Machine-learning estimates, not calculations

* 4H-SiC [P63mc], B substituting for Si and the Pt_Si substitutional defect side by side: ML-predicted HSE06 (remark: shallow levels aren't counted) distance of the 0/-1 level below the conduction band 2.31 eV
* monoclinic HfO2, nearest-neighbor pair of P on the O site and Mo on the Hf site: ML-HSE06 complex binding energy for total charge -3 0.53 eV